Output of a DFT surrogate for real and hypothetical materials (not simulated directly)

Calculations on NaLiCdGeO₄ (No. 9) with ML-r²SCAN (remark: without LO-TO splitting) yield a highest zone-center phonon frequency of 765 cm-1.

Calculations on CuBe₂GaTe₄ (No. 121) with ML-r²SCAN (remark: without LO-TO splitting) yield a highest zone-center phonon frequency of 461 cm-1.

Calculations on SrGeSeO₆ (No. 2) with ML-r²SCAN (remark: without LO-TO splitting) yield a highest zone-center phonon frequency of 784 cm-1.

Calculations on Sc2TiSn2O9 (R-3) with ML-r²SCAN (remark: without LO-TO splitting) yield a highest zone-center phonon frequency of 727 cm-1.

With ML-r²SCAN, we obtain for VRu₄ (No. 87) (remark: without LO-TO splitting) a highest zone-center phonon frequency of 251 cm-1.

With ML-r2SCAN+rVV10, we obtain for BaSc₂Se₄ (No. 122) (remark: without LO-TO splitting) a highest zone-center phonon frequency of 261 cm-1.

Calculations on Ca₃BiP (No. 62) with ML-r2SCAN+rVV10 (remark: without LO-TO splitting) yield a highest zone-center phonon frequency of 327 cm-1.

With ML-HSE06, we obtain for Cs₂Tl₈Al₁₀HfTe₉O₄₀ (No. 81) (remark: without LO-TO splitting) a highest zone-center phonon frequency of 952 cm-1.